# Output of a DFT surrogate for possibly hypothetical materials (not simulated directly)

## SrGa2In (R-3m)
ML-DFT (r2SCAN) results
intraband plasma frequency: 4.48 eV

## tetragonal In₂Pt₉Pd (P4/mmm, no. 123)
ML-DFT (r2SCAN) results
intraband plasma frequency: 4.23 eV